intermetallic LaPdAuCu (R3m) | ML-r2SCAN | elastic constant (C12): 79 GPa
sodium neodymium samarium antimonide (Na6NdSmSb4) (P-3m1) | ML-r2SCAN | elastic constant (C12): 22 GPa
SrRhSi2 (P21/m) | ML-r2SCAN | elastic constant (C12): 66 GPa
Ba2TiSiP4 (C2) | ML-r2SCAN | elastic constant (C12): 30 GPa
hafnium uranium silver nitride (Hf7UAg7N) (R3m) | ML-r2SCAN | elastic constant (C12): 86 GPa
GeCsSe2 (P-6m2) | ML-r2SCAN | elastic constant (C12): 12 GPa
TiFe4Pd2Sn (P4/mmm) | ML-r2SCAN | elastic constant (C12): 102 GPa
intermetallic GaIr4Zn (Pmmm) | ML-r2SCAN | elastic constant (C12): 215 GPa
lithium yttrium selenide (Li2Y11Se11) (Fm-3m) | ML-r2SCAN | elastic constant (C12): 29 GPa
Zr6Al3Co4Ni2Ag3 (P-62m) | ML-r2SCAN | elastic constant (C12): 97 GPa
magnesium aluminum zinc selenide (Mg5Al2Zn3Se11) (R3) | ML-r2SCAN+rVV10 | elastic constant (C12): 38 GPa
Sc2Co2GeSiC (Cm) | ML-r2SCAN | elastic constant (C12): 84 GPa